Mo2O5 (space group P-1)
functional: ML-r²SCAN+U
C12: 69 GPa

tetragonal KSr₂NH₂ (space group P4₂/mcm, No. 132)
functional: ML-r2SCAN
C12: 20 GPa

triclinic ordered Ba₁.₅Sr₁.₅YGa₂O₉ (space group P1, No. 1)
functional: ML-r2SCAN
C12: 76 GPa

orthorhombic Y₃SbSe₂ (space group Immm, No. 71)
functional: ML-r²SCAN+rVV10
C12: 15 GPa

orthorhombic ZrCoZn (space group Cmcm, No. 63)
functional: ML-r2SCAN
C12: 98 GPa

tetragonal SrAlHf (space group I4₁md, No. 109)
functional: ML-r2SCAN
C12: 26 GPa

triclinic NbZnSiRuO₈ (space group P-1, No. 2)
functional: ML-r2SCAN
C12: 133 GPa

Y3SiAgGe2Au2 (space group F-43m)
functional: ML-r2SCAN
C12: 70 GPa

cubic Ho₂CuC₄ (space group P-43m, No. 215)
functional: ML-r2SCAN
C12: 77 GPa

monoclinic SrZnSbF (space group Cm, No. 8)
functional: ML-r2SCAN
C12: 21 GPa

orthorhombic AgCuZn₆ (space group Pmm2, No. 25)
functional: ML-r2SCAN
C12: 70 GPa

hexagonal BaGeAl (space group P-6m2, No. 187)
functional: ML-r2SCAN
C12: 28 GPa

trigonal Mg₃Sc₅Zn₃Co₂Cu₅ (space group P-3m1, No. 164)
functional: ML-r2SCAN
C12: 63 GPa

YAg3Co4O12 (space group Im-3)
functional: ML-r²SCAN+U
C12: 135 GPa

tetragonal Mo₄Ir₅Zn (space group P4/mmm, No. 123)
functional: ML-r2SCAN
C12: 110 GPa

orthorhombic HfMgH (space group Cmcm, No. 63)
functional: ML-r2SCAN
C12: 51 GPa